Surrogate-model predictions

{"formula": "polar orthorhombic HfO2", "sg": "Pca21", "case": "Mn_{i} diffusion, doubly positive", "xc": "ML-estimated r²SCAN", "migration barrier [eV]": 2.79}
{"formula": "4H-SiC", "case": "Pd–Cl complex (Pd_{C}–Cl_{i})", "xc": "ML-predicted HSE06", "complex binding energy (> 0 is attractive) for neutral defects [eV]": 2.66}
{"formula": "alpha-Al2O3", "sg": "R-3c", "case": "Fe–N complex (Fe_{Al}–N_{O})", "xc": "surrogate HSE06", "remark": "shallow levels aren't counted", "(-1/-2) CTL above the VBM [eV]": 5.24}
{"formula": "monoclinic ZrO2", "sg": "P21/c", "case": "Na on Zr's site next to Y on Zr's site", "xc": "estimated HSE06", "complex binding energy (> 0 is attractive) for Na_{Zr}′′′ + Y_{Zr}′ → (Na_{Zr}-Y_{Zr})′′′′ [eV]": -0.46}